Calculated results with some random noise added

approximate HSE06 run on Hf0.5Zr0.5O2 in hafnia's polar orthorhombic form, with Hf and Zr in alternate (001) planes, vacancy of O next to interstitial H (remark: the atom fills the vacancy) finished: +1/-1 thermodynamic level (from VBM) = 5.16 eV